- As1 O5 V1 (space group P4/n): ML-r2SCAN+U predicted band gap 2.46 eV
- Hg1 Li1 Sn2 (space group Cmmm): ML-DFT (r2SCAN) predicted band gap 0.00 eV